Estimates, from a fitted model

# ML-estimated modulus of compression [GPa]; ML-estimated Youngs modulus [gigapascals]
TlB5S8 is 23.5 32.7
Nb0.41Mo0.59 is 226 244
In2Ir2O7 is 224 214
Ni2C3 is 218 232
Al22H is 72 80
Fe0.07Re0.93 is 372 444
BaLi3.48Cd9.52 (Fm-3c, cubic) is 41.1 55
Ge3Ir5 is 252 218
VTeNO6 (Pbca, orthorhombic) is 31.0 49.5
K3Ru2Br9 is 15.3 16.8
SrZnS2 (P3_121, trigonal) is 58 76
VNO is 119 156
Be3Al1.96Cr0.04Ge6O18 is 157 171
Cs3N is 10.3 10.2
GdFe2O5 (Cmcm, orthorhombic) is 150 168
Sm2Ti3GaPd9Rh9 is 179 202